Surrogate-model predictions

estimated r2SCAN+rVV10 predicts that Pm-3m VRh3(100) on Pm-3m LaPb3(100) has a work of separation of 2.8 J/m².

estimated r2SCAN+rVV10 gives the anti-CdI2-type Ta2C(01−12)/Be(0001) interface (remark: this method has passed no lab check, and failed one on pairs that react) a work of separation of 3.5 J/m².

estimated r2SCAN+rVV10 gives the Ti6Ge5(110)/VNi3(101) interface a work of separation of 4.4 J/m².

estimated r2SCAN+rVV10 predicts that the GaS(0001)/SnF3(111) interface has a work of separation of 0.2 J/m².

estimated r2SCAN+rVV10 gives the HfS2(0001)/BiPO4(0001) interface a work of separation of 0.2 J/m².

estimated r2SCAN+rVV10 gives P4/mmm NbIr(101) on P-3m1 HfS2(0001) (remark: this method failed a lab check: work of separation) a work of separation of 1.2 J/m².

estimated r2SCAN+rVV10 predicts that I4/mmm Pt2Si(101) on P21/m TiS3(001) (remark: this method failed a lab check: work of separation) has a work of separation of 1 J/m².

estimated r2SCAN+rVV10 gives the fluorite-type BaF2(111)/Hf(0001) interface (remark: this method failed a lab check: a work of adhesion's change between two substrates) a work of separation of 0.8 J/m².

estimated r2SCAN+rVV10 gives the Zr2InN(0001)/NdTe(100) interface a work of separation of 1.9 J/m².

estimated r2SCAN+rVV10 predicts that the IrO2(110)/CoGa(110) interface has a work of separation of 2.3 J/m².

estimated r2SCAN+rVV10 predicts that the WN(0001)/MnPt(001) interface has a work of separation of 5.3 J/m².

estimated r2SCAN+rVV10 predicts that the NbO(100)/CaCl2(100) interface (remark: this method failed a lab check: work of separation) has a work of separation of 0.8 J/m².

estimated r2SCAN+rVV10 predicts that the Co2MnGa(111)/CuSe2(001) interface has a work of separation of 2.8 J/m².

estimated r2SCAN+rVV10 gives Pm-3m HoTl(111) on Fm-3m YB12(111) a work of separation of 3.7 J/m².

estimated r2SCAN+rVV10 gives the ScB2(11-20)/ZrTe(10-11) interface a work of separation of 3 J/m².

estimated r2SCAN+rVV10 gives the TiSi2(111) (Fddd)/MgPd(100) interface a work of separation of 3.4 J/m².

estimated r2SCAN+rVV10 predicts that the TaMoN(001)/AgInS2(101) interface (remark: this method failed a lab check: work of separation) has a work of separation of 1.2 J/m².

estimated r2SCAN+rVV10 gives the TaS2(0001)/NaHoS2(0001) interface (remark: this method failed a lab check: work of separation) a work of separation of 0.4 J/m².

estimated r2SCAN+rVV10 predicts that the ZrB12(100)/GeSb2Te4(0001) interface (remark: this method failed a lab check: work of separation) has a work of separation of 0.9 J/m².

estimated r2SCAN+rVV10 gives the Mo(110)/Nd2O3(0001) interface (remark: this method failed a lab check: work of separation) a work of separation of 1.7 J/m².

estimated r2SCAN+rVV10 gives the HoS(100)/HfTe5(010) interface a work of separation of 0.7 J/m².

estimated r2SCAN+rVV10 gives P-421c Pd4Se(001) on Fm-3m Cs2TeBr6(100) (remark: this method failed a lab check: work of separation) a work of separation of 0.5 J/m².

estimated r2SCAN+rVV10 predicts that R-3m Bi(01-12) on P6/mmm NbAu2(10-10) has a work of separation of 2.6 J/m².

estimated r2SCAN+rVV10 predicts that the TiRe(100)/NbTe4(100) interface has a work of separation of 2.7 J/m².